Learned estimates of DFT results

formula	symmetry	functional	largest shear thickness coupling k2 [%]
TeW2Se3S3	I-4m2	ML-r2SCAN+rVV10 and r2SCAN	0
TlYSeS	P-6m2	ML-r2SCAN+rVV10 and r2SCAN	0
ZnKAsO4	P21	ML-r²SCAN	4
Be2HgTe3	Cc	ML-r2SCAN+rVV10 and r2SCAN	0
Mg2CdTeO6	P1	ML-r2SCAN and HSE06	7
LiScNiSi	F-43m	ML-r²SCAN	1
AuAg5F4	Cm	ML-r²SCAN	1
LuBO2Te	Cmc21	ML-r²SCAN	0
BaGeB2Te6	P1	ML-r²SCAN	12
Cs2WO3	P321	ML-r2SCAN+rVV10 and r2SCAN	1
ScSeF	P-6m2	ML-r²SCAN	5
CdLuAsSe	P63mc	ML-r2SCAN+rVV10 and r2SCAN	1
Sc2K6Si5Te6Se6	P21	ML-r2SCAN+rVV10 and r2SCAN	0
TiAg2SrS4	I222	ML-r²SCAN	3
BeZnHg2Te4	I-42m	ML-r2SCAN+rVV10 and r2SCAN	0
La5CuSe4S4	P-42m	ML-r2SCAN+rVV10 and r2SCAN	1